* RbSbClF3 [#2]: ML-r2SCAN meta-GGA (remark: without LO-TO splitting) highest zone-center phonon frequency 546 cm-1
* Ba2SbI(0001) [#166]: ML-r2SCAN meta-GGA ionization energy 4.24 eV
* Sn2SrBaH4F16 [#11]: ML-r2SCAN meta-GGA bulk modulus 32.9 GPa
* interface of AlP1−xSbx (x = 0.625) with In0.625Al0.375As0.5Sb0.5, (001) orientation, at the in-plane lattice constant of GaSb: ML-HSE06+SOC (remark: this method failed a lab check) electron barrier from the first layer into the second -0.17 eV
* PbSrSeICl [#129]: ML-optB86b-vdW formation energy -1.51 eV/atom
* Zn2SiO4-II, N_Si center: ML-r²SCAN with HSE06 band edges (remark: further charges may be stable) transition level above valence band (+1/0) 2.68 eV
* TiCrNaO4 [#62]: ML-r2SCAN meta-GGA (remark: without LO-TO splitting) highest zone-center phonon frequency 771 cm-1
* two-layer TiTeSe: ML-r²SCAN+rVV10 (remark: this method failed a lab check) work of separation 0.331 J/m²